Approximate values from a learned model for real and hypothetical materials.

| Crystal | Space group | System | Theory | Remark | Result |
|---|---|---|---|---|---|
| junction between In<sub>0.9375</sub>Al<sub>0.0625</sub>As<sub>0.875</sub>Sb<sub>0.125</sub> and Al<sub>0.25</sub>Ga<sub>0.75</sub>As<sub>0.75</sub>Sb<sub>0.25</sub>, coherently strained to (110)-oriented GaAs | - | - | ML-HSE06 + spin-orbit coupling | this method failed a lab check | VBO (first layer relative to the second layer) 0.30 eV |
| a-HfO<sub>2</sub> with a crystalline Zr<sub>3</sub>WC<sub>4</sub> metal gate | - | - | ML-r²SCAN | a learned potential made the glass | ideal work of separation with unrelaxed surfaces 1.79 J m⁻² |
| Y<sub>2</sub>Au<sub>7</sub>Al<sub>12</sub> | #147 | - | ML-r²SCAN | - | estimated E<sub>gap</sub> 0.00 eV |
| AcCl<sub>3</sub> (10-10)/AlN (11-20) heterojunction | - | - | ML-r2SCAN+rVV10 with HSE06 band edges | - | VBO (film relative to the substrate) -1.59 eV |
| R-3m Sb(0001) on P63/mmc MnTe(10-12) | - | - | ML-r2SCAN+rVV10 with HSE06 band edges | this method failed a lab check | n-type barrier height 0.70 eV |
| Sn | #227 | Ir at infinite dilution | ML-r²SCAN | - | solution energy relative to the elemental solute 1.18 eV |
| Ba<sub>2</sub>Sc<sub>5</sub>In<sub>3</sub>O<sub>2</sub> | #139 | - | ML-r²SCAN | - | shear modulus 28.3 GPa |
| Ca<sub>2</sub>AgSi<sub>3</sub> (011) | #70 | - | ML-r²SCAN | - | surface energy γ 1.00 J m⁻² |